According to ML-r2SCAN meta-GGA, Sc2Nb4Fe13P8 [P21/m] has a modulus of rigidity of 104 GPa.
At the ML-r2SCAN meta-GGA level, V6MnGa5 [Cmmm] shows a modulus of rigidity of 74 GPa.
At the ML-r2SCAN+rVV10 level, Na2Pb3PuSe6 [C2/m] shows a modulus of rigidity of 21.7 GPa.
According to ML-r2SCAN meta-GGA, HfSnS4 [P4122] has a modulus of rigidity of 25.4 GPa.
According to ML-r2SCAN meta-GGA, MoAlP [I4mm] has a modulus of rigidity of 148 GPa.
According to ML-r2SCAN meta-GGA, Sc12Ga24AsN35 [Aea2] has a modulus of rigidity of 81 GPa.
At the ML-r2SCAN+U level, KCr2OsO6 [C2/m] shows a modulus of rigidity of 30.7 GPa.
According to ML-r2SCAN+U, SrRuO3(O2) [P-1] has a modulus of rigidity of 19.7 GPa.